compound & space group & theory & V-number \\
\hline
FeTmBaO$_4$ & Pnma & ML-r²SCAN+U shifted to the HSE06 gap & 24 \\
CaZrSi3O9 & P-6c2 & ML-r²SCAN shifted to the HSE06 gap & 60 \\
C7H14Br2N4O2Zn & P-1 & ML-r²SCAN+rVV10 shifted to the HSE06 gap & 36 \\
PtCs$_3$H$_5$ & P4/mbm & ML-r²SCAN shifted to the HSE06 gap & 18 \\
C$_7$H$_{14}$Cl$_2$N$_4$O$_2$Sr & P$\bar{1}$ & ML-r²SCAN+rVV10 shifted to the HSE06 gap & 43 \\
YCrMoO6 & P-31c & ML-r²SCAN+U shifted to the HSE06 gap & 12 \\
Rb2AsH & Cmcm & ML-r²SCAN+rVV10 shifted to the HSE06 gap & 7 \\
Mg$_2$TiBa$_3$O$_9$ & Cmcm & ML-r²SCAN shifted to the HSE06 gap & 23 \\
In$_6$Be$_4$O$_{12}$Se & I$\bar{4}$3m & ML-r²SCAN shifted to the HSE06 gap & 16 \\
MoCr$_2$NaKO$_{10}$ & C2/m & ML-r²SCAN shifted to the HSE06 gap + spin-orbit coupling & 14 \\
C$_3$H$_4$N$_3$ORbTe$_3$ & P$\bar{1}$ & ML-r²SCAN+rVV10 shifted to the HSE06 gap & 5.6 \\
ZnMgSrTeO$_6$ & P$\bar{3}$ & ML-r²SCAN shifted to the HSE06 gap & 46 \\
barium tin tetrafluoride & Amm2 & ML-r²SCAN shifted to the HSE06 gap & 30 \\
Pb$_5$SnNa$_2$SeO$_8$ & Fm$\bar{3}$m & ML-r²SCAN shifted to the HSE06 gap & 9 \\
NpRb$_2$Cl$_6$ & Fm$\bar{3}$m & ML-r²SCAN+rVV10 shifted to the HSE06 gap & 36 \\
Tl$_2$KFrCl$_8$ & I$\bar{4}$ & ML-r²SCAN+rVV10 shifted to the HSE06 gap & 19 \\